Calculated results with some random noise added

approximate HSE gives the (N_O + Al_Hf) complex in ferroelectric orthorhombic hafnium oxide a transition level above valence band (-1/-2) of 2.92 eV.